Learned estimates of DFT results for real and hypothetical materials.

Q: What does ML-r2SCAN meta-GGA give for Ba3Sc7Al2 (space group R-3m)?
A: The reflectivity (650 nm) is 53.7 %.